Estimates, from a fitted model

Columns: ML-estimated elastic constant C44 [gigapascals]; ML-estimated Young's modulus [GPa]
hafnium phosphide (Hf₃P₄): 67 180
intermetallic Ta₀.₈W₀.₂: 87 220
Tl₃SbSe₃: 8.5 17.3
cubic titanium zirconium boride (Ti₀.₀₄Zr₀.₉₆B₁₂) [Fm3̄m, No. 225]: 266 452
intermetallic Ni₃.₀₄Ga₀.₁₃₂Al₀.₇₄₈Ta₀.₀₈: 124 218
DyKr2: 8.8 18.6